ML-r2SCAN gives the a-HfSiO4/crystalline AgMo interface (remark: a learned potential made the glass; this method failed a lab check) an effective gate work function φm,eff of 4.14 eV.
ML-r2SCAN with hybrid band edges gives amorphous Si0.8Hf0.2O2 on monolayer WSe2 (remark: a learned potential made the glass; this method failed a lab check) an Ec(Si0.8Hf0.2O2) - Ec(WSe2) of 2.14 eV.
ML-r2SCAN+rVV10 predicts that TlCeCuSe3 (Cmcm) has an estimated band-gap energy of 0.62 eV.
ML-r2SCAN with hybrid band edges predicts that amorphous BaCaO2 on SiGe3 (remark: a learned potential made the glass; this method failed a lab check) has an Ec(BaCaO2) - Ec(SiGe3) of 1.52 eV.
ML-r2SCAN gives the a-HfO2/crystalline AlV interface (remark: a learned potential made the glass) an unrelaxed work of separation of 2.51 J m-2.
ML-r2SCAN+rVV10 gives a film of cubic ScAl3 (110) on monoclinic Pt5Se4 (001) (remark: this method failed a lab check) a work of separation per unit area of 2.22 J m-2.
ML-r2SCAN gives Hg in Rh at 700 K a Gibbs energy of GB segregation of -0.70 eV.
ML-r2SCAN+rVV10 predicts that NaIn2CoSe4 (Cmcm) has a bulk modulus B of 47.4 GPa.
ML-r2SCAN gives the (211) surface of Al8Cu7AgSe7S9 (I-4) a surface energy of 0.57 J m-2.
ML-r2SCAN predicts that amorphous 77.3HfO2·22.7Y2O3 (remark: a learned potential made the glass) has a static relative permittivity εr of 19.3.
ML-r2SCAN+rVV10 gives P63mc CdSe(10-10) on I-42d CdSnAs2(100), fit 2 (remark: this method failed a lab check) a work of separation per unit area of 0.60 J m-2.
ML-r2SCAN+rVV10 predicts that K6Na4Pd15S20 (Fmmm) (at 300 K) has a lattice thermal conductivity without isotope scattering of 1.11 W m-1 K-1.
ML-r2SCAN predicts that Al2BaGe2O8 (P1, #1) has a shear elastic modulus of 30.8 GPa.
ML-r2SCAN+rVV10 predicts that amorphous Zr45Ag14Na41 (remark: a learned potential made the glass) has a mass per unit volume of 4.38 g/cc.
an ML model of a dielectric-dependent hybrid with spin–orbit coupling predicts that the La0.5Y0.5Sc0.75Lu0.25O3/PbZrO3 interface, coherently strained to (001)-oriented KNbO3 (remark: this method failed a lab check) has an Ec(PbZrO3) - Ec(La0.5Y0.5Sc0.75Lu0.25O3) of -2.64 eV.
ML-r2SCAN with HSE06 band edges predicts that antisite O on the Ba sublattice (OBa) in Al3Ba2O6 (I-43m, #217) (remark: further charges may be stable) has an ε(0/+) − Ev of 0.17 eV.
ML-r2SCAN+U gives Cu2GeO4 (Fd-3m, #227) (remark: without LO-TO splitting) an ω_max(Γ) of 764 cm^-1.
an ML model of a learned potential gives amorphous 45SiO2·20.9La2O3·18.6Al2O3·15.5Ta2O5 a density (d) of 4.88 g/cc.
ML-DD-r2SCANH gives Al6Tm4MgO16 (Cm, #8) (remark: 4f levels left out) an estimated band-gap energy of 7.86 eV.
ML-r2SCAN+rVV10 gives O8H8Br2CoF2Ga2 (C2/c, #15) an effective hole mass of 20.3 m0.
ML-r2SCAN+rVV10 predicts that amorphous S13Al9Se78 (remark: a learned potential made the glass) has a Young modulus of 13.4 GPa.
ML-r2SCAN gives Ga2La (P6/mmm, #191) a ρ(300 K) of 54 μΩ·cm.
ML-r2SCAN gives PrLiRu2 (Amm2) an unscreened plasma frequency of 3.13 eV.
ML-r2SCAN gives the a-ZrO2/Ag3Y interface (remark: a learned potential made the glass) an unrelaxed work of separation of 2.41 J m-2.
ML-r2SCAN gives FeMn3Ge2 (Ibam, #72) an unscreened plasma frequency of 2.47 eV.
ML-r2SCAN gives amorphous Y48La26Ta14Sb12 oxide (remark: a learned potential made the glass) a formation energy per atom (ΔEf) of -3.29 eV atom⁻¹.
ML-r2SCAN predicts that Nd2SrO4(211) (Fd-3m, #227) (from the bulk band edges) (remark: 4f levels left out) has an ionization energy of 4.55 eV.
ML-r2SCAN gives the a-Al2O3/crystalline Ti3GaN4 interface (remark: a learned potential made the glass) an unrelaxed work of separation of 1.25 J m-2.
ML-r2SCAN predicts that a neutral S vacancy in CaGa2S4 (P-42m) (S-rich) has a formation enthalpy of 2.62 eV.
ML-HSE06 predicts that HgAsAlTeSe3 (P1, #1) has an optical dielectric constant of 8.1.
ML-HSE06 gives NbSrAsO6 (P312, #149) an optical dielectric constant of 3.58.
ML-r2SCAN+rVV10 predicts that a film of rock-salt KF (100) on hexagonal Hf5Al3N (10-10) (remark: this method failed a lab check) has a work of separation per unit area of 0.74 J m-2.